Surrogate-model predictions

zircon (ZrSiO4), Nb(Si)–Al(Si) complex
functional: ML-hybrid DFT (HSE06)
remark: shallow levels aren't counted
(0/−1) level relative to the valence band maximum: 4.93 eV

polar orthorhombic hafnium oxide [Pca21, orthorhombic], Sn(Hf)–C(O) complex
functional: estimated hybrid DFT (HSE06)
remark: shallow levels aren't counted
(+2/−2) level relative to the valence band maximum: 3.13 eV

β-Si3N4 [P63/m], Ga on N's site next to a vacancy of Si
functional: ML-estimated hybrid DFT (HSE06)
remark: shallow levels aren't counted
(−2/−3) level relative to the valence band maximum: 4.57 eV

HZO (HfZrO4) [Pc, monoclinic], Hf(O)–As(Hf) complex, an ordered alloy
functional: surrogate hybrid DFT (HSE06)
remark: shallow levels aren't counted
(−3/−4) level relative to the valence band maximum: 5.39 eV

θ-alumina [C2/m, monoclinic], Cu(i)–Hf(Al) complex
functional: estimated hybrid DFT (HSE06)
remark: shallow levels aren't counted
(0/−1) level relative to the valence band maximum: 6.32 eV

zinc oxide (ZnO), Nb(Zn)–N(O) complex
functional: ML-predicted hybrid DFT (HSE06)
remark: shallow levels aren't counted
(+2/+1) level relative to the valence band maximum: 2.13 eV

rutile germanium dioxide, Ga(Ge)–C(O) complex
functional: estimated hybrid DFT (HSE06)
remark: shallow levels aren't counted
(−1/−2) level relative to the valence band maximum: 2.91 eV

bixbyite indium oxide, Zn(In)–Ca(In) complex
functional: estimated hybrid DFT (HSE06)
remark: shallow levels aren't counted
(+1/0) level relative to the valence band maximum: 0.61 eV